ML-r2SCAN+rVV10 with HSE06 band edges gives I-42m Cu2ZnSiTe4 (001) with a Fm-3m HoS (100) overlayer (remark: this method failed a lab check; 4f levels left out) an Ec − EF at the interface of 0.21 eV.

ML-r2SCAN+rVV10 predicts that Fm-3m NbN (100) on top of I4/m Ti5Te4 (110) (remark: this method failed a lab check) has an ideal work of separation (W_sep) of 1.06 J/m².

ML-r2SCAN+rVV10 predicts that In2TeSe (Cm) has a CBM effective mass of 0.178 m0.

ML-HSE predicts that NaScGa2Br8 (P-3) has a predicted energy band gap of 3.65 eV.

ML-r2SCAN+rVV10 predicts that Cs4AgBr3Cl3 (P4/mnc, no. 128) has a CBM effective mass of 3.1 m0.

ML-r²SCAN gives Sr5Zn5Te6N3 (I4/mmm, no. 139) a formation energy from the elements of -1.01 eV atom⁻¹.

ML-r2SCAN+rVV10 predicts that amorphous K75Si25 oxynitride with 16% N (remark: a learned potential made the glass) has a modulus of elasticity of 34.6 GPa.

ML-r²SCAN gives In3Ni3W2O9 (Cmmm, no. 65) a formation energy from the elements of -1.48 eV atom⁻¹.

ML-r²SCAN predicts that Mn3Cd/HfO2 (remark: a learned potential made the glass) has an ideal work of separation with unrelaxed surfaces of 0.89 J/m².

ML-r²SCAN predicts that Al alloyed with Ir (T = 450 K) has a free energy change per solute atom on segregation from the bulk to grain boundaries of -0.63 eV.

ML-DD-RSH-CAM predicts that the O self-interstitial (O_i) in BaV2O6 (C2/c, no. 15) (remark: further charges may be stable) has an ε(+1/0) − Ev of 2.81 eV.

ML-r²SCAN gives Li2CaSiO4 (Pmn2_1, no. 31) an ε_inf of 2.76.

ML-r²SCAN predicts that YPtGeSi (Cmcm, no. 63) has a resistivity ρ at 300 K of 27.0 μΩ·cm.

an ML model of a learned potential predicts that MgO-Al2O3-SiO2-TiO2 glass (18.4 mol% SiO2, 14.9 mol% Al2O3 and 14.9 mol% TiO2, balance MgO) has a mass density (ρ) of 2.98 g/cm3.

ML-r²SCAN predicts that Br2B29 (Imm2) has an elastic shear modulus of 99 GPa.

ML-r2SCAN+rVV10 predicts that Nb2O5-doped MgO glass (10.5 mol% Nb2O5) (remark: a learned potential made the glass) has a mass density (ρ) of 3.64 g/cm3.